Estimates for ideal, clean interfaces

When P-3m1 ZrS2(0001)/P63/mmc WS2(0001) is calculated with ML-r²SCAN+rVV10, the interface separation energy is 0.28 J m⁻².
We ran ML-r²SCAN+rVV10 on I4/mmm SrO2(001) on P4/nmm SnO(001) and found that its interface separation energy is 0.25 J m⁻².